Approximate values from a learned model (not first-principles results).

ML-hybrid DFT (HSE06) run on LaLuTeO6 in P212121 finished: estimated electronic band gap = 5.1 eV
ML-hybrid DFT (HSE06) run on InGa3O6 in P-1 finished: estimated electronic band gap = 3.8 eV
ML-hybrid DFT (HSE06) run on Ba2LaYB2O8 in Pmma, orthorhombic finished: estimated electronic band gap = 5.6 eV
ML-hybrid DFT (HSE06) run on GeFeTeO6 in C2/c, monoclinic finished: estimated electronic band gap = 1.7 eV
ML-hybrid DFT (HSE06) run on Ba3YbIrS3O12 in Amm2, orthorhombic finished: estimated electronic band gap = 2.1 eV
ML-hybrid DFT (HSE06) run on C30H24N4O2 in P1 finished: estimated electronic band gap = 3.6 eV
ML-GW (G₀W₀@r²SCAN) run on spinel MgCo2O4 finished: estimated electronic band gap = 2.8 eV
ML-hybrid DFT (HSE06) run on K2PuHfO6 in Fm-3m, cubic finished: estimated electronic band gap = 2.4 eV
ML-hybrid DFT (HSE06) run on Zr4Mn3PdS9O3 in R3c, rhombohedral finished: estimated electronic band gap = 0.9 eV
ML-hybrid DFT (HSE06) run on NdAsO3 in P2_1/m, monoclinic (remark: 4f levels left out) finished: estimated electronic band gap = 3.9 eV
ML-hybrid DFT (HSE06) run on K2Na2CeO4 in P1, triclinic finished: estimated electronic band gap = 4.0 eV
ML-hybrid DFT (HSE06) run on Li7Ca2Mg2Cd3Cl21 in P2 finished: estimated electronic band gap = 5.6 eV